Surrogate-model predictions for known or invented materials:

With ML-r2SCAN meta-GGA, we obtain for Fr2MgCd3Pd2F16 (P4/nmm) a clamped-ion permittivity ε$_{∞}$ computed with the r2SCAN functional of 2.8.
With ML-r2SCAN and r2SCAN+rVV10, we obtain for Cs$_{5}$Rb$_{3}$Na$_{2}$Sn$_{5}$S$_{15}$ (P$\bar{6}$, no. 174) a high-frequency dielectric constant of 3.8.
With ML-r2SCAN meta-GGA, we obtain for HfZr3Se4O16 (Pnnm) a clamped-ion permittivity ε$_{∞}$ computed with the r2SCAN functional of 3.7.
With ML-r2SCAN meta-GGA, we obtain for Bi$_{3}$AsS$_{6}$ (R3m, no. 160) a high-frequency dielectric constant of 14.
Calculations on LaHfTaO$_{6}$ (P2$_{1}$/c, no. 14) with ML-HSE06 hybrid DFT yield a high-frequency dielectric constant of 4.1.
Calculations on Ca$_{9}$Y$_{8}$Bi$_{4}$O$_{27}$ (R32, no. 155) with ML-HSE06 hybrid DFT yield a high-frequency dielectric constant of 3.9.
With ML-r2SCAN meta-GGA, we obtain for RTP (RbTiO(PO$_{4}$)) a clamped-ion permittivity ε$_{∞}$ computed with the r2SCAN functional of 3.3.
Calculations on C$_{15}$H$_{13}$N$_{3}$O$_{2}$S (P$\bar{1}$, no. 2) with ML-HSE06 hybrid DFT yield a high-frequency dielectric constant of 3.1.
With ML-r2SCAN meta-GGA, we obtain for Li$_{2}$TcN$_{3}$ (Cmcm, no. 63) a clamped-ion permittivity ε$_{∞}$ computed with the r2SCAN functional of 8.
With ML-r2SCANh, we obtain for HfCd$_{2}$Si$_{2}$O$_{8}$ (C2/m, no. 12) a high-frequency dielectric constant of 3.3.
Calculations on ScAlIn$_{2}$Cu$_{4}$S$_{8}$ (I$\bar{4}$2m, no. 121) with ML-r2SCAN meta-GGA yield a clamped-ion permittivity ε$_{∞}$ computed with the r2SCAN functional of 7.2.
With ML-HSE06 hybrid DFT, we obtain for RbV$_{2}$SbO$_{8}$ (Cm, no. 8) a high-frequency dielectric constant of 3.2.
With ML-r2SCAN meta-GGA, we obtain for Co$_{2}$SnO$_{4}$ (P$\bar{1}$, no. 2) a high-frequency dielectric constant of 5.1.
Calculations on C$_{30}$H$_{14}$F$_{10}$ (P$\bar{1}$, no. 2) with ML-HSE06 hybrid DFT yield a high-frequency dielectric constant of 2.9.
With ML-HSE06 hybrid DFT, we obtain for BaTe(AsO$_{4}$)$_{2}$ (C2/m, no. 12) a high-frequency dielectric constant of 3.5.
With ML-HSE06 hybrid DFT, we obtain for LiAgHfO$_{3}$ (C2/m, no. 12) a high-frequency dielectric constant of 4.1.
With ML-HSE06 hybrid DFT, we obtain for Tl$_{2}$TeBr$_{6}$ (I4/m, no. 87) a high-frequency dielectric constant of 5.2.
Calculations on In2CrF5 (C2/m) with ML-HSE06 hybrid DFT yield a high-frequency dielectric constant of 3.8.
With ML-HSE06, on the structure from r2SCAN+U, we obtain for Ag$_{3}$CaFe$_{2}$(PO$_{4}$)$_{3}$ (C2/m, no. 12) a high-frequency dielectric constant of 3.3.
With ML-HSE06 hybrid DFT, we obtain for Th$_{3}$Sb$_{5}$Au$_{2}$Xe$_{2}$F$_{25}$ (P$\bar{1}$, no. 2) a high-frequency dielectric constant of 3.2.
With ML-r2SCAN meta-GGA, we obtain for Th$_{4}$TaNb$_{3}$N$_{12}$ (Pm$\bar{3}$m, no. 221) a clamped-ion permittivity ε$_{∞}$ computed with the r2SCAN functional of 14.
Calculations on Cs$_{3}$BiSe$_{4}$ (P2$_{1}$2$_{1}$2$_{1}$, no. 19) with ML-r2SCAN and r2SCAN+rVV10 yield a high-frequency dielectric constant of 4.4.
With ML-r2SCAN+U+rVV10 and HSE06, we obtain for K$_{4}$PbI$_{6}$ (P2$_{1}$, no. 4) a high-frequency dielectric constant of 3.5.
With ML-HSE06, on the structure from r2SCAN+U, we obtain for Au$_{2}$SeV$_{2}$O$_{7}$ (P$\bar{4}$2$_{1}$m, no. 113) a high-frequency dielectric constant of 4.0.